# Surrogate-model predictions

We ran ML-r2SCAN on Ac6SeO12 [R-3] and found that its static dielectric constant ε0 is 18.

We ran an ML model of a learned potential on a-Sr0.63Si0.32Al0.05Ox and found that its density (d) is 3.9 g cm⁻³.

When rhombohedral BiScSe3 [#161] is calculated with ML-GW (G0W0 from r²SCAN), the predicted Eg is 1.9 eV.

When a-SiH (atomic ratio Si:H = 36:64, 1.830 g/cc) is calculated with ML-r²SCAN+rVV10 (remark: a learned potential made the glass), the Young's modulus of elasticity is 46 GPa.

We ran ML-r²SCAN+U on Bi2CoTiO6 [Pm] and found that its mh is 5 m_0.

When monoclinic Ba3GdNpSeO6 [#8] is calculated with ML-r²SCAN and r²SCAN+rVV10, the electronic contribution to the dielectric constant is 4.6.

When the AgMg(110)–SiC(10−10) (4H structure) interface is calculated with ML-r²SCAN+rVV10 (remark: this method failed a lab check), the ideal work of separation (W_sep) is 2.3 J/m2.

We ran ML-r²SCAN+rVV10 on orthorhombic Th2AlH4 [#36] and found that its shear modulus G is 49 GPa.

We ran ML-r²SCAN+rVV10 on monolayer ZrSe2 in contact with MoSi2(110) and found that its work of separation without relaxation is 0.9 J/m2.

When hexagonal CaAgAs [#189] is calculated with ML-r2SCAN (remark: without LO-TO splitting), the highest-frequency Γ mode without LO–TO splitting is 220 cm-1.

When Zr2Al2Au [R-3m] is calculated with ML-r2SCAN, the resistivity ρ at 300 K is 39 μΩ-cm.

We ran ML-r2SCAN on a neutral P vacancy in Th3AsP3 [P-3m1] (P-rich) and found that its defect formation energy is 2.9 eV.